# Estimates from a network trained on simulations for materials that may not exist (not first-principles results)

[ML-r2SCAN] Ti4SiPN2 (P-6m2), (0001) surface: electron work function = 5.21 eV
[ML-r2SCAN] monoclinic Ba4PbBi5 (C2/m, No. 12), neutral missing Pb atom, lead chemical potential at its upper limit: formation energy E_f = 1.11 eV
[ML-r2SCAN+U] monoclinic CoTiV4O12 (C2, No. 5): electron band mass = 4.0 m_e
[an ML model of the study of adsorption in HSE06+D4 (starting from r2SCAN's structures)] tetragonal HfMoN(001) (P4/nmm, No. 129): S* adsorption energy ΔE_ads (hybrid DFT, HSE06+D4) = -0.66 eV
[ML-r2SCAN] tetragonal Ti3NiRh2 (P4/mmm, No. 123): bare plasma frequency ωpl = 4.26 eV
[ML-RPBE] orthorhombic ScRhAl2(110) (Cmcm, No. 63): DFT-RPBE OH adsorption energy = -1.68 eV
[ML-r2SCAN] trigonal Li8Ti4AsN7 (P3m1, No. 156): ΔEf = -1.19 eV per atom
[ML-r2SCAN+rVV10] monoclinic SiTeSe (Cc, No. 9): ΔEf = -0.25 eV per atom
[ML-r2SCAN] hexagonal Re (P63/mmc, No. 194), manganese dissolved at low concentration: solution energy relative to the elemental solute = 0.22 eV
[ML-r2SCAN] TiRu on GaAs(001): interfacial energy per unit area (γ_int) = 1.22 J m⁻²
[ML-r2SCAN] Ba3H3ICl2 (P21212): optical dielectric constant = 3.55
[ML-HSE06 + SOC] interface of Al0.75Ga0.25P with In0.5Al0.375Ga0.125P, (001) orientation, at the in-plane lattice constant of GaAs (remark: this method failed a lab check): conduction band lineup (In0.5Al0.375Ga0.125P measured from Al0.75Ga0.25P) = 0.39 eV
[ML-r2SCAN] NdAg3V4O12 (Im-3), neutral O vacancy, O-rich: formation energy E_f = 3.07 eV
[ML-r2SCAN] ScRe in contact with a-HfO2 (remark: a learned potential made the glass): unrelaxed work of separation = 3.77 J m⁻²
[ML-r2SCAN] tetragonal Ta2CoGe2Ru (I-4m2, No. 119) (remark: without LO-TO splitting): highest optical phonon frequency at Γ = 280 cm-1
[ML-r2SCAN] tetragonal Ra3Ru2O7 (I4/mmm, No. 139): shear modulus = 61 GPa